Neural-network predictions for known or invented materials (not calculations):

Within ML-r2SCAN+rVV10, Sr3GdAl8 (space group R3m) is found to have a K_0 of 60 GPa.
a BaZrO3 (100)/cubic C (110) heterostructure, coincidence cell 2 was studied in ML-r2SCAN+rVV10 with HSE06 band edges, where its VBO (BaZrO3 − C) equals -0.9 eV.
Ru2AlGe (space group R-3c) was studied in ML-r2SCAN, where its plasma frequency ω_p equals 6.4 eV.
Within ML-r2SCAN, Ca3Au4Co2 (space group C2/m) is found to have a predicted bandgap of 0.0 eV.
the LaYNi2Ge4(010) surface (space group Amm2) was studied in ML-r2SCAN, where its surface energy per unit area equals 1.3 J/m2.
Within ML-r2SCAN+U, TlSn2VF8 (space group Pca21) is found to have a formation energy from the elements of -2.6 eV/atom.
Within ML-r2SCAN+U, SrCoSO6 (space group P312) (at 300 K) is found to have a κ_L (isotopically pure) of 9 W/(m·K).
Within ML-r2SCAN, Ca2Sr5B4S13 (space group Pmc21) is found to have an effective mass of a hole (m*_h) of 4 mₑ.
Within ML-r2SCAN, amorphous nickel-cobalt-boron (33 at.% Ni, 27 at.% Co and 40 at.% B) (remark: a learned potential made the glass; the modulus is about 15% above a fully relaxed glass's) is found to have a Young's modulus (Y) of 189 GPa.
Vacancy-mediated Sc self-diffusion in Sc3MgRu2 (space group P4/mmm) (path: the easiest) was studied in ML-r2SCAN on a learned potential's paths, where its migration energy barrier equals 0.9 eV.
RbAuSeS (space group C2/c) was studied in ML-r2SCAN, where its r2SCAN electronic dielectric constant equals 6.1.
Within ML-r2SCAN, an amorphous SiO2/HfO2 gate stack with 75% Ti–25% Ge oxide dipole layer (remark: a learned potential made the glass; this method failed a lab check; the HfO2 is largely crystalline) is found to have a V_th shift of -0.08 V.
a ScNi2Ga/6H-SiC (000-1) stack was studied in ML-r2SCAN with HSE06 band edges (remark: this method failed a lab check), where its Φ_Bn equals 0.9 eV.
CaZnTeO5 (space group C2/c) was studied in ML-r2SCAN, where its effective mass of electrons equals 0.4 mₑ.
Within ML-r2SCAN with HSE06 band edges, a ScGe/H-terminated diamond (111) stack (remark: this method failed a lab check) is found to have a Φ_Bn of 4.4 eV.
Within ML-r2SCAN, the Sr2Cu4Sb8As12O(100) surface (space group P4/mmm) is found to have a surface energy per unit area of 0.4 J/m2.
the ordered Hf0.25Zr0.75Se2(01-12) surface (space group R-3m) (from the bulk band edges) was studied in ML-r2SCAN+rVV10, where its ionization energy equals 5.8 eV.
Within ML-r2SCAN+rVV10 with HSE06 band edges, a BaHCl (001)/Si (111) heterostructure is found to have a VBO (BaHCl − Si) of -2.2 eV.
The (01-12) surface of Zr2PtO3 (space group R-3m) was studied in ML-r2SCAN, where its vacuum work function equals 3.7 eV.
Within ML-r2SCAN, In4FeF15 (space group C2/c) is found to have a rigidity modulus of 35 GPa.
Zn3Te2S (space group Cmc21) was studied in an ML model of an optimally tuned hybrid with spin-orbit coupling, where its predicted bandgap equals 2.7 eV.
ordered Mg0.5Cd0.5Se (space group Pmc21) was studied in ML-r2SCAN and r2SCAN+rVV10, where its total (electronic + ionic) dielectric constant equals 8.
melt-quenched amorphous germanium-antimony-sulfur (35 at.% Ge, 13 at.% Sb and 52 at.% S) was studied in ML-HSE06 (remark: a learned potential made the glass), where its predicted band gap excluding tail states equals 2.1 eV.
Interstitial H in Mg3Zn3Te3Se2S (space group P3m1) was studied in an ML model of the study of a defect (r2SCAN, against HSE06's band edges) (remark: further charges may be stable), where its defect formation enthalpy at mid-gap E_F under the growth conditions most favourable to the defect equals 1.5 eV.